Estimated by a model fitted to DFT

According to surrogate HSE06 hybrid DFT, Si on La's site next to interstitial N in hexagonal La2O3 (space group P-3m1) has a binding energy Eb (> 0 is attractive) for Si_{La}[1+] + N_{i}[5+] ⇌ (Si_{La}-N_{i})[6+] of 1.09 eV. According to ML-HSE06 hybrid DFT, the O_{i}–Sn_{Al} pair in α-alumina has a binding energy Eb (> 0 is attractive) for Sn_{Al}[1−] + O_{i}[2−] ⇌ (Sn_{Al}-O_{i})[3−] of 0.12 eV.